Properties predicted by machine learning for materials that may not exist (not first-principles results):

At the ML-r²SCAN with HSE06 band edges level, a W₅Si₃ contact on 6H-SiC(0001̄) (remark: this method failed a lab check) shows an n-type SBH of 1.21 eV. At the ML-r²SCAN with HSE06 band edges level, a MnCoSi contact on O-terminated diamond(111) (remark: this method failed a lab check) shows an n-type SBH of 3.27 eV. At the ML-r²SCAN with HSE06 band edges level, a VCoSi contact on BAs(110) (remark: this method failed a lab check) shows an n-type SBH of 1.41 eV. According to ML-r²SCAN with HSE06 band edges, Sc3Si5 on N-terminated diamond(111) (remark: this method failed a lab check) has an n-type SBH of 1.90 eV.